Estimates for ideal, clean interfaces

[ML-predicted r²SCAN+rVV10] AuCu3-type TmIn3 (111)/rhombohedral CuAlO2 (11-20) (remark: this method failed a lab check: work of separation): work of separation = 1.29 J/m²
[ML-predicted r²SCAN+rVV10] P-421m AgYTe2(100) on Fm-3m SnTe(100): work of separation = 0.55 J/m²
[ML-predicted r²SCAN+rVV10] Pm-3m YPd3(110) on P6/mmm LaGa2(10-12): work of separation = 3.08 J/m²
[ML-predicted r²SCAN+rVV10] TiAl (101) on a corundum-structured Ga2O3 (0001) substrate (remark: this method failed a lab check: a work of adhesion's change between two substrates): work of separation = 2.04 J/m²